Estimates for ideal, clean interfaces

Task: estimate the ML-r²SCAN+rVV10 result for Pm-3m PdCu3(100) on Cmc21 Ca3Ti2O7(110) (remark: this method failed a lab check: work of separation).
Answer: work of separation 1.06 J/m2

Q: What does ML-r²SCAN+rVV10 give for bcc W(110) on top of Ca2GeO4(100) (remark: this method failed a lab check: work of separation)?
A: The work of separation is 0.96 J/m2.

Q: What does ML-r²SCAN+rVV10 give for Pnnm Zr2Se(010) on P63/mcm Ti5Si3(0001)?
A: The work of separation is 3.13 J/m2.

Q: What does ML-r²SCAN+rVV10 give for RuB2(001) on top of GaPO4(0001) (remark: this method failed a lab check: work of separation)?
A: The work of separation is 2.29 J/m2.

Task: estimate the ML-r²SCAN+rVV10 result for monoclinic MoO2(100) on top of Au(100).
Answer: work of separation 1.12 J/m2

Task: estimate the ML-r²SCAN+rVV10 result for WN(10-10) on top of Cu(110).
Answer: work of separation 2.01 J/m2

Q: What does ML-r²SCAN+rVV10 give for Fe(110) on top of RuO2(110)?
A: The work of separation is 3.36 J/m2.

Q: What does ML-r²SCAN+rVV10 give for Cr3C2(001) on top of ZrPtGe(100)?
A: The work of separation is 4.14 J/m2.

Task: estimate the ML-r²SCAN+rVV10 result for Hf(0001) on top of Ni3Ge(111).
Answer: work of separation 4.55 J/m2

Task: estimate the ML-r²SCAN+rVV10 result for InNbO4(110) on top of BiOF(001).
Answer: work of separation 0.93 J/m2

Task: estimate the ML-r²SCAN+rVV10 result for the AgMg(110)/PbWO4(101) interface (remark: this method failed a lab check: a work of adhesion's change between two substrates).
Answer: work of separation 0.81 J/m2

Q: What does ML-r²SCAN+rVV10 give for P63/mmc SrIn2P2(10-10) on I-42d CuInSe2(110)?
A: The work of separation is 0.53 J/m2.

Task: estimate the ML-r²SCAN+rVV10 result for Cu(100) on top of As2Te3(001) (remark: this method failed a lab check: work of separation).
Answer: work of separation 1.58 J/m2

Task: estimate the ML-r²SCAN+rVV10 result for AlF3(01-12) on top of SrS(100).
Answer: work of separation 0.47 J/m2

Task: estimate the ML-r²SCAN+rVV10 result for P42/ncm AuI(001) on I4/mmm Sr4As2O(001).
Answer: work of separation 0.36 J/m2

Task: estimate the ML-r²SCAN+rVV10 result for YPd3(100) on top of MgAg(100).
Answer: work of separation 3.14 J/m2

Task: estimate the ML-r²SCAN+rVV10 result for Nb2B3(010) on top of TlBr(110) (remark: this method failed a lab check: work of separation).
Answer: work of separation 1.36 J/m2

Q: What does ML-r²SCAN+rVV10 give for SrPd2(111) on top of YbIn(111)?
A: The work of separation is 2.28 J/m2.

Task: estimate the ML-r²SCAN+rVV10 result for CuAu(001) on top of PdGe(101).
Answer: work of separation 2.99 J/m2

Task: estimate the ML-r²SCAN+rVV10 result for TaB2(0001) on top of Mo(110).
Answer: work of separation 5.73 J/m2

Q: What does ML-r²SCAN+rVV10 give for LiCl(100) on top of orthorhombic SrZrO3(010)?
A: The work of separation is 0.7 J/m2.

Q: What does ML-r²SCAN+rVV10 give for Cu2CdSnS4(001) on top of BaO2(001)?
A: The work of separation is 0.51 J/m2.

Q: What does ML-r²SCAN+rVV10 give for V(110) on BeAl2O4(100) (olivine structure) (remark: this method failed a lab check: a work of adhesion's change between two substrates)?
A: The work of separation is 2.1 J/m2.

Q: What does ML-r²SCAN+rVV10 give for the K(110)/Mo2C(110) interface (remark: this method has passed no lab check, and failed one on pairs that react)?
A: The work of separation is 1.06 J/m2.